Estimated by a model fitted to DFT

According to ML-predicted hybrid DFT (HSE06), interstitial S diffusion in HfO$_2$ (hafnium(IV) oxide) in #29 (polar orthorhombic, q=0) has a migration barrier of 1.05 eV. At the ML-estimated hybrid DFT (HSE06) level, the O$_\text{C}$-Al$_\text{C}$ complex in 4H-carborundum shows a complex binding energy (energy released on pairing) for (Al$_\text{C}$–O$_\text{C}$)$^{1+}$ from Al$_\text{C}^{1-}$ + O$_\text{C}^{2+}$ of 1.58 eV.